Estimates, from a fitted model

For each compound: ML-estimated volume per atom V₀ [Å^3]; ML-estimated H_V [GPa]; ML-estimated formation enthalpy [eV atom⁻¹]; ML-estimated total thermal conductivity [W/(m K)]; ML-estimated bulk modulus [GPa]
NbIr2 = 15.27 9.5 -0.49 23.0 313
PbNi = 18.41 2.64 -0.04 38.8 96
Cu2C2S3I4 = 27.7 1.62 0.00 1.38 16.5
W2CdTm2S2O14 = 13.37 4.88 -2.31 1.63 71
Rb2BaH4 = 23.8 1.22 -0.40 1.76 14.3
Mo3I7 = 34.8 1.16 -0.36 1.23 14.2
SrNa2P2O7 = 13.39 3.17 -2.81 1.48 51
Ga6AgH6N3O4 = 12.19 4.76 -0.95 2.71 48.3
FeDy6Se2 = 24.7 3.66 -0.90 1.22 64
SnSr3Si3Hg3Se13 = 27.2 2.00 -0.94 0.440 35.3
CuB2H4Se2F8 = 12.35 2.31 -1.83 1.62 17.3
AgBa2K2F13 = 15.94 1.62 -2.51 1.04 30.7
Mn2CsH6N3 = 12.37 2.45 -0.33 2.54 24.9
C5H8AgI2Si2 = 14.95 1.59 -0.10 1.61 12.8
VSrSi = 22.9 4.22 -0.40 5.01 52
AlMnSi (I4_1/amd, tetragonal) = 12.75 6.6 -0.31 13.6 136
DyCsP4O12 (P2_1/c, monoclinic) = 14.60 4.74 -2.78 1.74 43.2
Tl2Cd0.8Mg0.2GeTe4 = 31.1 1.02 -0.33 0.397 22.0
TbPrSe3 = 25.9 2.40 -2.14 1.18 70
Sr2VMoO6 (I4/mmm) = 12.03 10.6 -2.78 7.8 173
PrGe2Cr2C = 15.26 5.9 -0.41 5.6 123
RbK7(ZnO3)2 = 20.1 1.61 -1.52 1.27 37.0
Na0.98Fe0.6Co0.4O2 = 10.35 6.2 -1.74 6.4 139
SrTe4O9 = 15.98 3.76 -1.50 1.24 43.3
PtZnEu2Sr2O8 = 13.49 7.7 -2.61 2.03 134
Cu3W3O0.59N0.41 (Fd-3m, cubic) = 12.99 9.2 -0.09 9.6 250
Er3Fe5Pd12 (Ia-3d) = 15.63 4.05 -0.54 20.5 158
HAlCr2O8 = 12.61 5.7 -1.92 3.85 39.5
Cu2In2Sr3F16 = 13.78 2.90 -3.08 1.40 62
ScCa2F7 (P2_1/c, monoclinic) = 12.98 2.85 -4.23 3.20 72
Ag3Gd2RbO5 = 17.77 3.43 -2.01 1.86 83
VAsH4NO4F = 10.32 1.80 -1.31 1.33 28.5